Machine-learned estimates follow: all values approximate what the named method would give, and none is a calculation or measurement. Some random noise has been added.

For the relaxed separation energy per unit area of a film of Tl (0001) on B-ended CuAl2-type W2B (001) with 9.7 H atoms per square nanometre at the interface (remark: not checked against measurements), ML-predicted DFT-r2SCAN yields 0.5 J m-2.
Turning to the (Al_Ge + Al_Ge) complex in zinc-blende Si0.5Ge0.5 (an ordered alloy), the ML-predicted DFT-HSE06 association energy for neutral defects (energy released on pairing) amounts to 0.19 eV.
Method: ML-predicted DFT-HSE06; property: binding energy for neutral pair from neutral constituents (positive if bound); structure: an interstitial Cl atom complexed with an interstitial Pt atom in Se1 Zn1; value: about 2.0 eV.
Within ML-predicted DFT-HSE06, the neutral-interstitial binding energy for the complex formed when W at an interstitial site joins the vacancy-centred Sb2V cluster in silicon-I comes to about 2.6 eV.
Within ML-predicted DFT-r2SCAN, the segregation energy per dopant atom for substitutional Sb on the Si site at the junction of ScSb and Si (001) (remark: an idealized interface) comes to about -0.9 eV.
What does ML-predicted DFT-HSE06 give for the binding energy (positive if they attract) (between neutral defects) of the germanium–phosphorus complex (Ge_Si–P_C) in 4H-SiC (P63mc)? about 1.4 eV.
The short answer is that the ML-predicted DFT-r2SCAN bulk-to-interface segregation energy for substitutional C at an interface site in the YH2/Si (001) stack (remark: an idealized interface) is 0.1 eV.
The ML-predicted DFT-HSE06 result for the neutral binding energy (referenced to the two isolated neutral defects, positive if pairing is favoured) of single-layer MoSe2 containing an added Cr atom on top of the layer and one In atom in place of a host Mo atom as nearest neighbours is 2.43 eV.
Note that the ML-predicted r2SCAN+rVV10 work of adhesion (energy per area to part the interface into relaxed surfaces, leaving the impurity where the energy is lower) for the Pt3Sn (111)/litharge-type PbO (001) boundary decorated with 1/2 ML of Cl (remark: this method failed a lab check: a work of adhesion's change between two substrates) is about 0.59 J m-2.
According to ML-predicted DFT-r2SCAN, the best-site segregation energy for an interstitial B atom at an interface site in the BaSi/Ge (111) stack (remark: an idealized interface) equals about -2.7 eV.
Note that the ML-predicted DFT-r2SCAN minimum segregation energy (interface minus semiconductor interior, at the most favourable site) for interstitial Ti at the interface between Nb3Au2 (relaxed from COD 1510447) and Ge (001) (remark: an idealized interface) is about -2.5 eV.
